Machine-learning estimates, not calculations

{"formula": "Fm-3m LaH2(110) on Pnma Sr3GeO(100)", "xc": "surrogate r2SCAN+rVV10", "remark": "this method failed a lab check: work of separation", "work of separation W_sep [J/m2]": 1.12}
{"formula": "Na(110) on NbC(110) (rock salt structure)", "xc": "surrogate r2SCAN+rVV10", "remark": "this method has passed no lab check, and failed one on pairs that react", "work of separation W_sep [J/m2]": 1.66}
{"formula": "trigonal Ti2O(01-11)/cubic LaMg(111)", "xc": "surrogate r2SCAN+rVV10", "work of separation W_sep [J/m2]": 1.84}
{"formula": "CoAl(110)/polar orthorhombic hafnia-type HfO2(110)", "xc": "surrogate r2SCAN+rVV10", "remark": "this method failed a lab check: a work of adhesion's change between two substrates", "work of separation W_sep [J/m2]": 1.84}
{"formula": "cubic Ca3BiN(110)/tetragonal ThOTe(001)", "xc": "surrogate r2SCAN+rVV10", "work of separation W_sep [J/m2]": 0.6}
{"formula": "I41md NbP(103) on Pca21 ZrO2(110)", "xc": "surrogate r2SCAN+rVV10", "remark": "this method failed a lab check: work of separation", "work of separation W_sep [J/m2]": 1.46}
{"formula": "orthorhombic HfSi(110)/cubic Ni(100)", "xc": "surrogate r2SCAN+rVV10", "work of separation W_sep [J/m2]": 3.98}
{"formula": "I4/mcm V5Si3(101) on Cmcm SrSn(010)", "xc": "surrogate r2SCAN+rVV10", "work of separation W_sep [J/m2]": 1.92}
{"formula": "tetragonal MnIr(110)/monoclinic NbSe3(10-1)", "xc": "surrogate r2SCAN+rVV10", "work of separation W_sep [J/m2]": 1.68}
{"formula": "Pb(111)/N-ended Ta2N(0001)", "xc": "surrogate r2SCAN+rVV10", "remark": "this method has passed no lab check, and failed one on pairs that react", "work of separation W_sep [J/m2]": 0.85}
{"formula": "rhombohedral Al2O3(11-23)/rhombohedral CaCO3(10-14)", "xc": "surrogate r2SCAN+rVV10", "work of separation W_sep [J/m2]": 1.46}
{"formula": "Hf(0001)/CaTiO3(100)", "xc": "surrogate r2SCAN+rVV10", "remark": "this method failed a lab check: a work of adhesion's change between two substrates", "work of separation W_sep [J/m2]": 2.59}
{"formula": "cubic Cr(110)/rhombohedral RbTbSe2(10-14)", "xc": "surrogate r2SCAN+rVV10", "remark": "this method failed a lab check: work of separation", "work of separation W_sep [J/m2]": 1.37}
{"formula": "orthorhombic Pd3B(010)/rhombohedral MgPdF6(01-12)", "xc": "surrogate r2SCAN+rVV10", "remark": "this method failed a lab check: work of separation", "work of separation W_sep [J/m2]": 1.62}
{"formula": "CuPd(110)/4H-type SiC(11−20)", "xc": "surrogate r2SCAN+rVV10", "remark": "this method failed its lab check", "work of separation W_sep [J/m2]": 3.08}
{"formula": "rhombohedral Bi(0001)/hexagonal Ti2GaN(10-10)", "xc": "surrogate r2SCAN+rVV10", "work of separation W_sep [J/m2]": 1.03}
{"formula": "Cmcm SrSn(010) on P21/c Ba2Bi2O5(10-1)", "xc": "surrogate r2SCAN+rVV10", "remark": "this method failed a lab check: work of separation", "work of separation W_sep [J/m2]": 0.83}
{"formula": "cubic Ti3AlN(110)/cubic InP(100)", "xc": "surrogate r2SCAN+rVV10", "remark": "this method failed a lab check: work of separation", "work of separation W_sep [J/m2]": 3.65}
{"formula": "Pm-3m TaIr3(111) on Fm-3m Cu(111)", "xc": "surrogate r2SCAN+rVV10", "work of separation W_sep [J/m2]": 4.01}
{"formula": "cubic YPt2(110)/orthorhombic GdScO3(100)", "xc": "surrogate r2SCAN+rVV10", "remark": "this method failed a lab check: work of separation", "work of separation W_sep [J/m2]": 2.06}
{"formula": "hexagonal ZnO(10-10)/cubic LuN(100)", "xc": "surrogate r2SCAN+rVV10", "work of separation W_sep [J/m2]": 1.58}
{"formula": "cubic BaMoO3(110)/orthorhombic BaPdS2(110)", "xc": "surrogate r2SCAN+rVV10", "remark": "this method failed a lab check: work of separation", "work of separation W_sep [J/m2]": 0.79}
{"formula": "cubic ScPd3(111)/hexagonal ScB2(0001)", "xc": "surrogate r2SCAN+rVV10", "work of separation W_sep [J/m2]": 4.6}
{"formula": "hexagonal LaZn5(0001)/cubic AgI(110)", "xc": "surrogate r2SCAN+rVV10", "remark": "this method failed a lab check: work of separation", "work of separation W_sep [J/m2]": 1.04}
{"formula": "hexagonal SrPd5(0001)/rhombohedral B13C2(0001)", "xc": "surrogate r2SCAN+rVV10", "work of separation W_sep [J/m2]": 4.19}
{"formula": "P63/mmc Mg(10-10) on P63/mmc Be(0001)", "xc": "surrogate r2SCAN+rVV10", "work of separation W_sep [J/m2]": 1.75}
{"formula": "TiAl(101)/Ti-ended Ti3SiC2(0001)", "xc": "surrogate r2SCAN+rVV10", "remark": "this method has passed no lab check, and failed one on pairs that react", "work of separation W_sep [J/m2]": 3.94}
{"formula": "tetragonal TaNi2(001)/rhombohedral BaSnF6(10-10)", "xc": "surrogate r2SCAN+rVV10", "remark": "this method failed a lab check: work of separation", "work of separation W_sep [J/m2]": 0.66}
{"formula": "orthorhombic Cr3C(010)/monoclinic Ta2Te3(20-1)", "xc": "surrogate r2SCAN+rVV10", "work of separation W_sep [J/m2]": 2.05}
{"formula": "Ga(010)/BaO(110)", "xc": "surrogate r2SCAN+rVV10", "remark": "this method failed a lab check: a work of adhesion's change between two substrates", "work of separation W_sep [J/m2]": 1.29}
{"formula": "cubic PrMg2(111)/4H SiC(0001)A", "xc": "surrogate r2SCAN+rVV10", "remark": "this method failed a lab check: work of separation", "work of separation W_sep [J/m2]": 4.18}
{"formula": "V(110)/Sr-ended SrHfO3(010)", "xc": "surrogate r2SCAN+rVV10", "remark": "this method failed a lab check: a work of adhesion's change between two substrates", "work of separation W_sep [J/m2]": 1.47}